Output of a DFT surrogate for known or invented materials (not simulated directly)

formula; theory; remark; work of adhesion (W_ad) [J/m2]
bilayer SnBi2Se4; ML-r2SCAN+rVV10; this method failed a lab check; 0.297